These calculated values have been blurred a little, so none is exact

| Formula | Symmetry | System | Method | Result |
|---|---|---|---|---|
| α-GaN | - | Li on Ga's site next to Si on Ga's site | approximate HSE06 | ε(+1/0) referenced to the valence band edge 0.45 eV |
| Al2O3 | R-3c | diffusing Pd interstitials [0], corundum | approximate HSE06 | migration barrier (within the (0 0 1) plane) 1.64 eV |